# Machine-learning estimates for real and hypothetical materials (not simulated directly)

ML-r²SCAN run on GaPt5Zn [Cmcm, no. 63] finished: shear modulus = 68 GPa
ML-r²SCAN run on CsGdO8W2 [P-3m1, no. 164] finished: shear modulus = 12.9 GPa
ML-r2SCAN+rVV10 run on InScTe2 [R-3m, no. 166] finished: shear modulus = 24.3 GPa
ML-r²SCAN run on Ga4Sc3VZr3 [Fmmm, no. 69] finished: shear modulus = 55 GPa